Values estimated by a neural network for possibly hypothetical materials (not calculations)

BeMg2PN in No. 162 by ML-r²SCAN -> high-frequency relative permittivity 7.09